Estimates only: a machine-learned model predicted what each named method would give, and no value below is a calculation or measurement. Some random noise has been added.

Result for the Bi-on-N substitution in the first coordination shell of an interstitial Nb atom in wurtzite AlN, ML-predicted HSE06 level, pair binding energy (energy of the isolated neutral defects minus that of the neutral pair): 1.34 eV.
ML-predicted r2SCAN predicts the interface segregation energy (lowest-energy interface site minus semiconductor bulk site) for one Li atom in an interstitial position at the plane of contact between Yb3Ge5 and Si(111) (remark: an idealized interface) to be -0.11 eV.
[ML-predicted HSE06] The attachment energy (one extra neutral interstitial joining a neutral cluster, positive if bound) for the defect in Ge made by adding one S atom in an interstitial position to a vacancy with two Sb on neighbouring lattice sites is about 2.0 eV.
Going by ML-predicted HSE06, the defect-defect binding energy for the 1NN complex of Bi on the Mo sublattice with a vacant Mo site in monolayer MoTe2 (remark: all defects neutral) should be about 1.1 eV.
Based on ML-predicted HSE06, the defect-defect binding energy for one C atom in place of a host Ge atom directly beside the Co-on-Si substitution in SiGe (remark: all defects neutral) is estimated at 0.6 eV.
For Ru(0001) on CdF2(111) (fluorite structure) with H at 10.3 atoms per nm² trapped beneath the film (remark: this method failed a lab check: a work of adhesion's change between two substrates), the ML-predicted r2SCAN+rVV10 relaxed separation work (lower of the values for leaving the impurity on the film or on the substrate) is about 0.68 J/m².
The ML-predicted r2SCAN best-site segregation energy for amorphous Dy0.6Hf0.4O1.7 on SiGe3(001) with the Se-on-Si substitution at the interface (remark: an idealized interface; a learned potential made the glass) is about -1.89 eV.
Based on ML-predicted r2SCAN+rVV10, the work of separation for the Ag(111)/Zr-ended orthorhombic perovskite-type CaZrO3(010) interface after the addition of Mn impurities at 4.2e14 cm⁻² (remark: this method failed a lab check: a work of adhesion's change between two substrates) is estimated at 1.59 J/m2.
For the first-neighbour pair formed by Ru occupying one Ga site and an extra Cr atom between lattice sites in GaAs (F-43m) (remark: all defects neutral), the pair binding energy at the ML-predicted HSE06 level of theory is 1.08 eV.
Estimated interfacial dopant segregation energy for interstitial Ru at the interface of SiGe(001) with an overlayer of CoSi (remark: an idealized interface) (ML-predicted r2SCAN): about -3.3 eV.
The defect-pair binding energy (all species neutral, positive for attraction) that ML-predicted HSE06 assigns to the Y_C substitutional defect immediately neighbouring a single Bi atom replacing C in C is 3.8 eV.
Here the interfacial segregation energy (energy at the preferred interface site, taking the semiconductor interior as zero) for a single Ga atom replacing Si at the interface that Si(001) forms with amorphous ScTaO4 (remark: an idealized interface; a learned potential made the glass) is given by ML-predicted r2SCAN as 0.1 eV.
The ML-predicted HSE06 prediction for the pairing energy (isolated neutral defects minus neutral pair, positive if bound) of C at a site normally held by O in the first coordination shell of interstitial N in SnO (P4/nmm) is 2.1 eV.
According to ML-predicted r2SCAN+rVV10, the relaxed adhesion energy (work per area to split the interface, minimized over which surface keeps the impurity) for the Fe(110)/NiGe(210) (MnP structure) boundary decorated with Cl impurities at 9.0e14 cm⁻² (remark: this method has passed no lab check, and failed one on pairs that react) equals about 0.4 J/m².
The ML-predicted r2SCAN value of the segregation energy per atom (most stable interface position minus a position inside the semiconductor) for a single B atom replacing Si at the interface that Si(001) forms with TiNi2Ga (relaxed from COD 1522461) (remark: an idealized interface) is -0.7 eV.
